Surrogate-model predictions

With surrogate HSE06, we obtain for a single Hf atom replacing Al in the first coordination shell of the Be_i defect in α-Al2O3 a fixed-charge binding energy for Hf_Al(+1) + Be_i(+2) → Hf_Al–Be_i(+3) of -0.79 eV. Calculations on a nearest-neighbor pair of interstitial copper and substitutional yttrium on the germanium sublattice in quartz-type GeO2 with ML-estimated HSE06 yield a binding energy (positive if they attract) (Y_Ge(0) + Cu_i(+1) → Y_Ge–Cu_i(+1)) of 1.64 eV. Calculations on a single Ga atom replacing Si in the first coordination shell of Cl on the Si sublattice in diamond cubic Si with ML-HSE06 yield an energy released by the reaction Cl_Si(+2) + Ga_Si(-1) → Cl_Si–Ga_Si(+1) of 1.68 eV. With ML-estimated HSE06, we obtain for the Zn vacancy next to Ta occupying one Zn site in InGaZnO4 [P2/m] (an ordered alloy) a binding energy for all-neutral constituents of 5.44 eV. Calculations on Sc on In's site next to Si on In's site in c-In2O3 with surrogate HSE06 yield a binding energy when E_F lies at the host's own trapped hole's level of 0.34 eV. Calculations on Be replacing a Hf atom paired with N replacing an O atom in polar orthorhombic HfO2 with surrogate HSE06 yield a reaction energy gain for Be_Hf(-1) + N_O(+3) → Be_Hf–N_O(+2) of 3.89 eV. With estimated HSE06, we obtain for a single S atom replacing O immediately neighbouring one Fe atom in place of a host Si atom in α-quartz SiO2 [P3221] a charge-neutral pair binding energy of 1.8 eV. Calculations on the Al_Ca-Cr_i complex in fluorite CaF2 with ML-predicted HSE06 yield a binding energy, neutral complex from neutral partners of 1.51 eV. With surrogate HSE06, we obtain for the nearest-neighbour pair of As at a site normally held by O and a single As atom replacing Hf in Hf0.5Zr0.5O2 in hafnia's polar orthorhombic form, with Hf and Zr in alternate (001) planes a fixed-charge binding energy (q = +2) of 1.4 eV. Calculations on the N_C substitutional defect and O occupying one C site side by side in diamond (C) with ML-estimated HSE06 yield a reaction energy gain for N_C(0) + O_C(0) → N_C–O_C(0) of 3.74 eV. With surrogate HSE06, we obtain for F on Te's site next to Zr on Cd's site in zinc-blende CdTe a binding energy (Fermi level at the valence band's top) of -0.29 eV. With surrogate HSE06, we obtain for a complex of Cd replacing a La atom and substitutional Sr on the La sublattice in rhombohedral perovskite LaAlO3 a complex binding energy for total charge +1 of 0.47 eV. Calculations on a nearest-neighbor pair of Zn substituting for Si and Sb on the Hf site in zircon-type HfSiO4 with surrogate HSE06 yield a neutral binding energy of 4.19 eV. Calculations on a complex of a Bi atom occupying a Ge site and a Cl_i interstitial in germanium with ML-HSE06 yield an energy released by the reaction Bi_Ge(+1) + Cl_i(0) + e⁻ → Bi_Ge–Cl_i(0) of 0.41 eV. With estimated HSE06, we obtain for a fluorine interstitial beside a Mg_Sn substitution in rutile SnO2 [P42/mnm] a charge-conserving binding energy for Mg_Sn(0) + F_i(0) → Mg_Sn–F_i(0) of 1.19 eV. Calculations on a single B atom replacing Si and the In-on-Si substitution on neighbouring sites in β-Si3N4 with ML-HSE06 yield a stabilization energy of the pair in B_Si(-1) + In_Si(-1) → B_Si–In_Si(-2) of -0.38 eV.